Machine-learning estimates, not calculations

compound & symmetry & case & method & remark & result \\
\hline
monoclinic ZrO2 & P21/c & Sb on Zr's site next to interstitial Zr & ML-estimated HSE06 & shallow levels aren't counted & energy of the +3/+2 transition above the valence band top 3.11 eV \\
rutile GeO2 & - & Be on Ge's site next to interstitial Fe & surrogate HSE06 & shallow levels aren't counted & thermodynamic +2/+1 level above the valence band 0.41 eV \\